At the ML-r2SCAN+U level, the (010) surface plane of Mn2CrSbO6 (No. 14) shows a specific surface energy of 1.40 J m-2.
At the ML-r2SCAN+rVV10 with HSE06 band edges level, a film of Cu2ZnSnSe4 (100) on As2O5 (100) shows a valence band step from As2O5 to Cu2ZnSnSe4 of 3.17 eV.